ML-r²SCAN predicts that Sc4RhSi (space group #216) has a bulk modulus of 94 GPa.
ML-r²SCAN gives the (001) facet of Gd5Mo2O12 (space group #12) (from the bulk band edges) an ionization energy of 4.6 eV.
ML-r2SCAN with HSE06 band edges predicts that a ZrNi2Ga/gallium arsenide (100) stack (remark: this method failed a lab check) has an electron barrier of 0.5 eV.
ML-r²SCAN predicts that YNi5Si3 (space group #62) has a predicted band gap of 0.0 eV.
ML-r²SCAN predicts that the (10-11) surface of NiPd (space group R-3m) has a work function of 4.7 eV.
ML-r²SCAN predicts that TiRh5Sb (space group #123) has a shear modulus of 98 GPa.
ML-r²SCAN predicts that the (110) surface of Y4GaSi3 (space group Pmm2) has a work function of 3.4 eV.
an ML model of a dielectric-dependent hybrid + SOC predicts that β-AlIn0.5Ga0.5O3/β-AlGaO3 on β-AlIn0.25Ga0.75O3(−201) (remark: this method failed a lab check) has an electron barrier from the first layer into the second of 0.6 eV.
ML-r2SCAN+rVV10 predicts that NiAl(110) on CaMoO4(112) (scheelite structure) (remark: this method failed a lab check) has a work of separation of 0.7 J/m².
ML-r²SCAN predicts that a-SiYTiON (20.9 at.% Si, 15.5 at.% Y, 2.3 at.% Ti, 44.1 at.% O and 17.1 at.% N) (remark: a learned potential made the glass) has a predicted gap with tail states of 2.7 eV.
ML-r²SCAN gives a neutral Sc vacancy in Sc6Ti23Sb (space group Fm-3m) (Sc-rich) a formation energy of 2.0 eV.
ML-r2SCAN+rVV10 gives ordered Hg0.5Cd0.5Se (space group #160) a shear modulus of 13 GPa.
ML-r²SCAN gives a Hf3Si2/Cd2SeTe(001) stack an interface energy of 0.2 J/m².
ML-r²SCAN predicts that the (10-12) facet of Sr3Ag (space group #194) has a surface energy of 0.4 J/m2.
ML-HSE predicts that C15H17N3O3S (space group #1) has a predicted band gap of 3.8 eV.
ML-r2SCAN+rVV10 predicts that a tetragonal TaRu(101)/orthorhombic nickel diantimonide (101) stack (remark: this method failed a lab check) has a work of separation of 2.7 J/m².